- La2Ir2Sc [C2/c], (11-3) surface: ML-r2SCAN meta-GGA surface energy σ 1.0 J m⁻²